Machine-learning estimates, not calculations

We ran ML-HSE06 on arsenic substituting for gallium paired with yttrium in place of one gallium atom in wurtzite GaN (remark: shallow levels aren't counted) and found that its +2/0 charge-state transition energy above the VBM is 2.44 eV.